Crystal	Symmetry	Functional	High-frequency dielectric constant ε_∞
Nd2NCl3	Pbcn	ML-DFT (r2SCAN)	4.19